cubic Ru4ThSb12 [Im-3]
functional: ML-r2SCAN meta-GGA
ε_∞ (r2SCAN): 26.2

KGa3Se4 [P63mc]
functional: ML-r2SCAN meta-GGA
ε_∞ (r2SCAN): 5.88

monoclinic AlLi5S4 [P21/m]
functional: ML-HSE06 hybrid DFT
electronic part of the relative permittivity (ε_el): 3.83

Na3Mg3ZrGe2N15 [P3m1]
functional: ML-HSE06 hybrid DFT
electronic part of the relative permittivity (ε_el): 3.99

tetragonal zinc thiogallate [I-4]
functional: ML-r2SCAN meta-GGA
electronic part of the relative permittivity (ε_el): 5.42

rhombohedral InRa2O3F [R3]
functional: ML-r2SCAN meta-GGA
ε_∞ (r2SCAN): 3.74

monoclinic CsC3O3 [C2/m]
functional: ML-r2SCAN meta-GGA
ε_∞ (r2SCAN): 3.61

monoclinic potassium dihydrogen vanadate [P21]
functional: ML-r2SCAN meta-GGA
electronic part of the relative permittivity (ε_el): 2.69